Estimates, from a fitted model

For each compound: ML-estimated fundamental band gap [eV]; ML-estimated electronic dielectric constant; ML-estimated Debye temperature θ_D [K]; ML-estimated isotropic shear modulus [GPa]
Cu3PSe3 (Pnma, No. 62), 1.65 9.7 190 14
Bi2SeMn2O11, 2.12 5.3 334 43
Rb2Ge2Hg3Se8, 2.02 6.1 141 11
Sr2ScInTe5, 1.26 7.7 184 17
Be2SnS4, 2.59 5.5 367 31
As0.8P1.2Te3 (C2/m, No. 12), 0.76 31.0 173 17
AlNaO4Sn, 4.52 2.98 502 57
Rb6SiO4(SeO4), 4.01 2.45 238 14